amorphous In0.9Y0.1O0.91N0.39 on GaN by ML-r2SCAN with hybrid band edges (remark: a learned potential made the glass; this method failed a lab check) -> electron barrier -1.45 eV
a-Al0.5Ge0.5O1.27N0.32/4H-SiC gate stack by ML-r2SCAN with hybrid band edges (remark: a learned potential made the glass; this method failed a lab check) -> electron barrier 0.09 eV
amorphous Si0.7Ti0.3O2 on InAs by ML-r2SCAN with hybrid band edges (remark: a learned potential made the glass; this method failed a lab check) -> electron barrier 3.36 eV
a-Ge0.7Si0.3O2/monolayer WS2 gate stack by ML-r2SCAN with hybrid band edges (remark: a learned potential made the glass; this method failed a lab check) -> electron barrier 1.01 eV
a-Ba0.8Ga0.2O0.8N0.2/4H-SiC gate stack by ML-r2SCAN with hybrid band edges (remark: a learned potential made the glass; this method failed a lab check) -> electron barrier -0.62 eV
a-Ge0.9Ga0.1O1.95/4H-SiC gate stack by ML-r2SCAN with hybrid band edges (remark: a learned potential made the glass; this method failed a lab check) -> electron barrier -0.05 eV
a-Ti0.6Sr0.4O1.6/4H-SiC gate stack by ML-r2SCAN with hybrid band edges (remark: a learned potential made the glass; this method failed a lab check) -> electron barrier -0.09 eV
a-Ga2Zr2O7/GaN gate stack by ML-r2SCAN with hybrid band edges (remark: a learned potential made the glass; this method failed a lab check) -> electron barrier 1.31 eV
a-Ga0.7La0.3O1.5/InGaAs2 gate stack by ML-r2SCAN with hybrid band edges (remark: a learned potential made the glass; this method failed a lab check) -> electron barrier 1.63 eV
a-Ba0.9Y0.1O1.05/4H-SiC gate stack by ML-r2SCAN with hybrid band edges (remark: a learned potential made the glass; this method failed a lab check) -> electron barrier -0.53 eV
a-Al2O3/InGaP2 gate stack by ML-r2SCAN with hybrid band edges (remark: a learned potential made the glass; this method failed a lab check) -> electron barrier 2.26 eV
a-Al0.5La0.5O0.91N0.39/SiGe3 gate stack by ML-r2SCAN with hybrid band edges (remark: a learned potential made the glass; this method failed a lab check) -> electron barrier 1.90 eV